A fitted model's guesses:

Crystal & Symmetry & Method & Solar-weighted absorptance of an optically thick sample [%] \\
\hline
As3CuAu2Al3 & P-62m, #189 & ML-r2SCAN & 49.4 \\
Pt-Zr-Sn compound Pt2ZrSn & P63/mmc, #194 & ML-r2SCAN & 52.1 \\
FeIr4ZnAl2 & P4/mmm & ML-r2SCAN & 47.4 \\
Y-Zn-In compound Y4ZnIn3 & P4/mmm, #123 & ML-r2SCAN & 42.1 \\
ZnIn3 & P63/mmc & ML-r2SCAN & 9.1 \\
lanthanum palladium silicide LaPd2Si & Cmcm, #63 & ML-r2SCAN & 44.8 \\
Ce3V2N6 & I4/mmm & ML-r2SCAN & 60.0 \\
CeInGa2Pd28 & P4/mmm & ML-r2SCAN & 32.9 \\
Sc3Ru2Rh & P4/mmm & ML-r2SCAN & 40.6 \\
tantalum germanide TaGe & Pmma, #51 & ML-r2SCAN & 45.7 \\
Pd-Al compound Pd3Al5 & Cmcm, #63 & ML-r2SCAN & 39.3 \\
lanthanum nickel palladium antimonide La2Ni4PdSb3 & P-4m2, #115 & ML-r2SCAN & 48.1 \\
copper titanium nitride CuTi8N4 & C2/m, #12 & ML-r2SCAN & 45.2 \\
Zr8Sn2H3N3 & I4/mmm & ML-r2SCAN & 42.5 \\
Ca6La2Sc4Sb6P3 & P-1, #2 & ML-r2SCAN+rVV10 & 65.2 \\
BaHf4Cu2 & Cmmm & ML-r2SCAN & 43.3 \\
Ca-Sc-Zn-Ni compound CaScZn4Ni6 & P4mm, #99 & ML-r2SCAN & 37.0 \\
vanadium indium arsenide V6InAs & Pm-3, #200 & ML-r2SCAN & 39.2 \\
La8As4PSe3 & R-3m, #166 & ML-r2SCAN+rVV10 & 61.6 \\
Ag-Zn-Mn compound Ag4Zn3Mn2 & P-1, #2 & ML-r2SCAN & 29.4 \\
ScTa8 & I4/mmm & ML-r2SCAN & 33.6 \\
Hf-Co-Ni compound Hf2Co3Ni4 & C2/m, #12 & ML-r2SCAN & 39.1 \\
barium platinum arsenide BaPt2As2 & C2/m, #12 & ML-r2SCAN & 51.2 \\
Fe5ZnMn2 & I4/mmm & ML-r2SCAN & 36.9 \\
Mg11Sc5Ru4Rh4 & Immm & ML-r2SCAN & 39.4 \\
Ti4Bi2Te5O3 & Pmm2 & ML-r2SCAN+rVV10 & 55.5 \\
scandium barium selenide Sc4BaSe2 & Cmcm, #63 & ML-r2SCAN & 52.5 \\
Y12Al10GaSi & Cmmm & ML-r2SCAN & 41.6 \\
barium palladium gallium arsenide Ba2Pd4Ga3As & P-4m2, #115 & ML-r2SCAN & 36.4 \\
LaMg2Co & P4/mmm & ML-r2SCAN & 40.3 \\
Zn6SGe & P-6m2, #187 & ML-r2SCAN & 29.9 \\
Mg2CuGa5 & I4/mmm & ML-r2SCAN & 13.2 \\